# Predictions of a model fitted to DFT for materials that may not exist (not calculations)

When the PtBi/InAlAs₂(001) contact is calculated with ML-r2SCAN with HSE06 band edges (remark: this method failed a lab check), the electron barrier is 0.66 eV.
When the (11-1) surface of FePt3Ga (space group C2/c) is calculated with ML-r²SCAN, the work function is 4.83 eV.
When MgBe7Si8P16 (space group P-4) is calculated with ML-r2SCAN and r2SCAN+rVV10, the static dielectric constant is 9.9.
When Au3In on AlP(001) is calculated with ML-r2SCAN with HSE06 band edges (remark: this method failed a lab check), the electron barrier is 0.97 eV.
We ran ML-r2SCAN+rVV10 with HSE06 band edges on the body-centered tetragonal In(101)/loellingite FeAs₂(101) interface (remark: this method failed a lab check) and found that its electron barrier is 0.79 eV.
When the (10-2) surface of Ba6N3Se (space group P21/m) is calculated with ML-r2SCAN+rVV10, the surface energy is 0.38 J/m².
When the (221) surface of Ta3Zn2N (space group P4132) is calculated with ML-r²SCAN, the work function is 3.98 eV.
We ran ML-r²SCAN on MgCr2O7 (space group P21) and found that its bulk modulus is 20.6 GPa.
We ran ML-r2SCAN+rVV10 with HSE06 band edges on the tetragonal Ni₃P(110)/cubic SiGe(110) interface (remark: this method failed a lab check) and found that its electron barrier is 0.80 eV.
When Ca₂Ga₈CoGe₂ (space group C2/m, No. 12) is calculated with ML-r²SCAN, the plasma frequency is 3.89 eV.
When the (11-23) surface of YBiO3 (space group R-3c) is calculated with ML-r²SCAN, the ionization energy is 4.93 eV.
When Mg₃CdO₄ (space group P4̄3m, No. 215) is calculated with ML-r²SCAN, the electronic permittivity is 3.27.